Machine-learning estimates, not calculations

| Formula | Space group | System | Functional | Remark | Result |
|---|---|---|---|---|---|
| monoclinic HfO2 | - | complex of interstitial K and Cd substituting for Hf at nearest-neighbour separation | estimated HSE06 | - | binding energy (positive if they attract) (between neutral defects) 5.22 eV |
| alpha-Al2O3 | R-3c | Si on Al's site next to interstitial Cu | ML-predicted HSE06 | shallow levels aren't counted | transition level above valence band (+3/+2) 2.28 eV |
| 4H-SiC | - | interstitial F atom and one K atom in an interstitial position on neighbouring sites | ML-HSE06 | - | binding energy (attraction positive) for F_i(+1) + K_i(+1) → F_i–K_i(+2) 0.12 eV |
| β-Ga2O3 | - | 1NN complex of one Cl atom in an interstitial position with substitutional Te on the O site | estimated HSE06 | - | energy lowering upon pairing, Te_O(0) + Cl_i(+1) → Te_O–Cl_i(+1) 0.43 eV |